Within ML-r²SCAN, averaged at 300 K, over all directions, SmHgW2O8 (P21/c) is found to have an avg. mh* of 4.3 m_0.
Within ML-HSE06 with spin-orbit coupling where it matters, averaged at 300 K, over all directions, In8CAs7HS31 (P1) is found to have a ⟨mh*⟩ (HSE06) of 3.6 m_0.
Within ML-r²SCAN, Ba3SrSn2 (Ibam) is found to have a hole effective mass mp* of 0.51 m_0.
Within ML-r²SCAN+rVV10, Rb2TlSbCl6 (R3) is found to have a hole effective mass mp* of 0.51 m_0.
Within ML-r²SCAN+U+rVV10, CaMnTl2Br6 (R-3) is found to have a hole effective mass mp* of 2.35 m_0.
Within ML-r²SCAN+U, Pb3Fe2O5 (P-1) is found to have a hole effective mass mp* of 4.2 m_0.
BaSnF6 (Fm-3m) was studied in ML-r²SCAN, where its hole effective mass mp* equals 9.6 m_0.
C8H14K2O12 (P21/c) was studied in ML-r²SCAN+rVV10, where its hole effective mass mp* equals 12.0 m_0.